Machine-learning estimates, not calculations

{"compound": "NbC(100)/MgSe2(100)", "method": "ML-predicted r²SCAN+rVV10", "remark": "this method failed a lab check: work of separation", "work of separation [J/m²]": 0.8}
{"compound": "Sc3InN(110)/PrH2(110)", "method": "ML-predicted r²SCAN+rVV10", "work of separation [J/m²]": 1.41}
{"compound": "Ce(111) on Ta2Si(112) (CuAl2 structure)", "method": "ML-predicted r²SCAN+rVV10", "remark": "this method has passed no lab check, and failed one on pairs that react", "work of separation [J/m²]": 3.34}
{"compound": "NiAl(110) on Mg-ended KMgF3(001) (cubic perovskite structure)", "method": "ML-predicted r²SCAN+rVV10", "remark": "this method failed a lab check: a work of adhesion's change between two substrates", "work of separation [J/m²]": 0.6}
{"compound": "Ti5Te4(110)/Li2Se(111)", "method": "ML-predicted r²SCAN+rVV10", "remark": "this method failed a lab check: work of separation", "work of separation [J/m²]": 0.4}
{"compound": "BaF2(111)/PbTi3O7(101)", "method": "ML-predicted r²SCAN+rVV10", "work of separation [J/m²]": 0.5}
{"compound": "Au(111)/CaAg(111)", "method": "ML-predicted r²SCAN+rVV10", "work of separation [J/m²]": 2.25}
{"compound": "Cu3Ge(001)/Cu2MgSiSe4(010)", "method": "ML-predicted r²SCAN+rVV10", "remark": "this method failed a lab check: work of separation", "work of separation [J/m²]": 0.87}
{"compound": "Re(0001) deposited on Al-terminated 211 MAX-structured Nb2AlC(0001)", "method": "ML-predicted r²SCAN+rVV10", "remark": "this method has passed no lab check, and failed one on pairs that react", "work of separation [J/m²]": 4.44}
{"compound": "Sc2O2S(0001)/MgPSe3(0001)", "method": "ML-predicted r²SCAN+rVV10", "work of separation [J/m²]": 0.42}
{"compound": "Ti3Al(0001)/BaMg2Bi2(0001)", "method": "ML-predicted r²SCAN+rVV10", "remark": "this method failed a lab check: work of separation", "work of separation [J/m²]": 1.74}
{"compound": "I4/mmm La2BiO2(101) on Cmcm Ta3N5(001)", "method": "ML-predicted r²SCAN+rVV10", "remark": "this method failed a lab check: work of separation", "work of separation [J/m²]": 1.55}
{"compound": "Fe3Al2Si4(010)/Na(110)", "method": "ML-predicted r²SCAN+rVV10", "work of separation [J/m²]": 1.34}
{"compound": "Fm-3m RbBr(100) on Pm-3m LaAlO3(100)", "method": "ML-predicted r²SCAN+rVV10", "work of separation [J/m²]": 0.43}
{"compound": "Pt(001) deposited on MnP-structured PtSi(210)", "method": "ML-predicted r²SCAN+rVV10", "remark": "this method has passed no lab check, and failed one on pairs that react", "work of separation [J/m²]": 3.67}
{"compound": "LaCd(100)/Bi2TeO6(010)", "method": "ML-predicted r²SCAN+rVV10", "remark": "this method failed a lab check: work of separation", "work of separation [J/m²]": 6.65}
{"compound": "SrGa4(103)/TiAl(110)", "method": "ML-predicted r²SCAN+rVV10", "work of separation [J/m²]": 2.05}
{"compound": "MoN(10-10)/ZrIr3(100)", "method": "ML-predicted r²SCAN+rVV10", "work of separation [J/m²]": 4.98}
{"compound": "Fm-3m Th(100) on I4/mmm Ba2SnO4(001)", "method": "ML-predicted r²SCAN+rVV10", "remark": "this method failed a lab check: work of separation", "work of separation [J/m²]": 1.14}
{"compound": "Cr2AlC(0001)/TaGe2(10-11)", "method": "ML-predicted r²SCAN+rVV10", "work of separation [J/m²]": 4.03}
{"compound": "MnPt(001)/BaNb4O6(001)", "method": "ML-predicted r²SCAN+rVV10", "work of separation [J/m²]": 2.5}
{"compound": "Pnnm InS(100) on Fm-3m Rb2O(110)", "method": "ML-predicted r²SCAN+rVV10", "work of separation [J/m²]": 0.96}
{"compound": "Fd-3m MgAl2O4(111) on P63/m Si3N4(10-10)", "method": "ML-predicted r²SCAN+rVV10", "work of separation [J/m²]": 2.75}
{"compound": "Pm-3m ScPt3(111) on R-3m Sr3P2O8(0001)", "method": "ML-predicted r²SCAN+rVV10", "remark": "this method failed a lab check: work of separation", "work of separation [J/m²]": 1.23}